Neural-network predictions for real and hypothetical materials (not first-principles results).

SnHfPd2 (No. 225) by ML-DFT (r2SCAN) → phonon free energy Fph(600 K) -232 meV/atom
cubic TiPtGe(100)/rhombohedral Al2O3(0001) interface by ML-r2SCAN+rVV10 → shortest distance across the interface 2.19 angstrom